Calculated results with some random noise added

Crystal, Space group, Case, Theory, Remark, Result
wurtzite BeO, P63mc, H interstitial paired with a single B atom replacing Be at nearest-neighbour distance, approximate HSE06, -, binding energy (positive if they attract) (B_Be(-1) + H_i(-1) → B_Be–H_i(-2)) 0.86 eV
molybdenite (MoS2), P63/mmc, Nb-on-Mo substitution and substitutional Se on the S site on neighbouring sites, approximate HSE06, -, Fermi-level-dependent binding energy at the valence band's top 0.05 eV
monoclinic HfO2, -, Sc_Hf substitution beside In at a Hf site, approximate HSE06, the host may rearrange around In_Hf–Sc_Hf(+1); the host may rearrange around In_Hf(+1), "energy lowering upon pairing, In_Hf(+1) + Sc_Hf(0) → In_Hf–Sc_Hf(+1) -0.04 eV"
α-quartz SiO2, P3221, C on Si's site next to S on O's site, approximate HSE06, C_Si–S_O can rearrange into a lower defect; the host may rearrange around C_Si–S_O(+2), binding energy for C_Si(+1) + S_O(+1) → C_Si–S_O(+2) 1.52 eV
4H-SiC, -, substitutional B on the Si site with the As-on-Si substitution as its nearest neighbour, approximate HSE06, -, E_B (neutral) 3.4 eV
zincite (ZnO), -, Li_Zn substitution paired with S replacing an O atom, approximate HSE06, a level of Li_Zn(0) may be missing; Li_Zn probably holds its hole too weakly here, binding energy with pair and constituents neutral 0.56 eV
antiferrodistortive SrTiO3, -, nearest-neighbor pair of a vacancy on the O site and Sc substituting for Ti, approximate HSE06, "sensitive to the host's soft mode; the perfect host can distort, which the reference lacks", binding energy (positive if they attract) (Fermi level at the conduction band's bottom) -0.41 eV
β-Si3N4, -, empty Si lattice site with one Ti atom in place of a host Si atom as its nearest neighbour, approximate HSE06, the host may rearrange around Ti_Si–v_Si(-2); Ti_Si–v_Si can rearrange into a lower defect; v_Si can rearrange into a lower defect, stabilization energy of the pair in Ti_Si(0) + v_Si(-2) → Ti_Si–v_Si(-2) 1.21 eV
cubic In2O3, -, N_O substitutional defect next to Si occupying one In site, approximate HSE06, -, binding energy (positive if they attract) (between neutral defects) 1.02 eV
zinc-blende GaAs, F-43m, Be on Ga's site next to C on As's site, approximate HSE06, -, binding energy with the Fermi level at the valence band's top -0.48 eV
wurtzite AlN, P63mc, S_N-Zr_Al complex, approximate HSE06, -, Fermi-level-dependent binding energy at the valence band's top -0.85 eV
β-Ga2O3, -, nearest-neighbor pair of a C_O substitution and C replacing an O atom, approximate HSE06, C_O–C_O(+6) may not be converged; the host may rearrange around C_O–C_O(+6); the host may rearrange around C_O(+2), binding energy of the +6 complex -1.24 eV
rhombohedral LaAlO3, R-3c, N substituting for O in the first coordination shell of H at an interstitial site, approximate HSE06, -, binding energy associated with N_O(-1) + H_i(+1) → N_O–H_i(0) 1.35 eV
wurtzite GaN, P63mc, Cd on Ga's site next to a vacancy of N, approximate HSE06, -, binding energy evaluated at the valence band's top 1.83 eV
silicon, -, In at a Si site next to an In atom occupying a Si site, approximate HSE06, -, Fermi-level-dependent binding energy at the valence band's top 0.98 eV
HfZrO4, Pc, "complex of La at a Zr site and a vacancy on the O site, an ordered alloy", approximate HSE06, -, fixed-charge binding energy for La_Zr(-1) + v_O(-2) → La_Zr–v_O(-3) 0.29 eV
monoclinic ZrO2, P21/c, N_O-Ti_Zr pair, approximate HSE06, -, defect-pair binding energy for N_O(+4) + Ti_Zr(0) → N_O–Ti_Zr(+4) 1.07 eV
"crystalline InGaZnO4, with Ga and Zn ordered in rows", -, H at an interstitial site next to a single Mg atom replacing Zn, approximate HSE06, -, equilibrium binding energy at the conduction band's bottom -0.06 eV
diamond (C), -, As_C-O_C pair, approximate HSE06, -, binding energy associated with As_C(+1) + O_C(0) → As_C–O_C(+1) 1.58 eV
hexagonal La2O3, P-3m1, Al_La-Hf_La pair, approximate HSE06, the host may rearrange around Al_La–Hf_La(+2), binding energy (positive if they attract) (Al_La(+1) + Hf_La(+1) → Al_La–Hf_La(+2)) -0.02 eV
zircon-type ZrSiO4, -, N on O's site next to Y on Zr's site, approximate HSE06, -, binding energy of the -2 complex -0.59 eV
α-Al2O3, -, Ga_Al-Y_Al complex, approximate HSE06, -, Fermi-level-dependent binding energy at mid-gap 0.32 eV
MgO, Fm-3m, nearest-neighbor pair of a H atom at an interstitial site and a H interstitial, approximate HSE06, -, pair binding energy at total charge -2 0.23 eV
bulk 2H-WSe2, -, N_Se-P_Se pair, approximate HSE06, -, binding energy of the complex formed via N_Se(0) + P_Se(-1) → N_Se–P_Se(-1) 0.04 eV